formula; theory; free energy of solute segregation to grain boundaries [eV]
Ba in Al at 700 K; ML-r2SCAN meta-GGA; -2.22
As impurity in Ti at T = 700 K; ML-r2SCAN meta-GGA; -0.46
Rh impurity in Ru at T = 650 K; ML-r2SCAN meta-GGA; -0.19
F impurity in Al at T = 650 K; ML-r2SCAN meta-GGA; -0.74
B impurity in Ta at T = 450 K; ML-r2SCAN meta-GGA; -2.65
Bi in Ta at 900 K; ML-r2SCAN meta-GGA; -0.69
W impurity in Al at T = 850 K; ML-r2SCAN meta-GGA; -0.35
Sb impurity in Ti at T = 650 K; ML-r2SCAN meta-GGA; -0.31
Tl impurity in Al at T = 850 K; ML-r2SCAN meta-GGA; -0.74
Mo impurity in Ir at T = 850 K; ML-r2SCAN meta-GGA; -0.15
Ni impurity in Ta at T = 450 K; ML-r2SCAN meta-GGA; -1.29
Pd impurity in Al at T = 550 K; ML-r2SCAN meta-GGA; -0.38
K impurity in Mo at T = 650 K; ML-r2SCAN meta-GGA; -2.27
B impurity in Ni at T = 400 K; ML-r2SCAN meta-GGA; -1.62
F impurity in Ir at T = 600 K; ML-r2SCAN meta-GGA; -1.54
F in Ni at 850 K; ML-r2SCAN meta-GGA; -1.41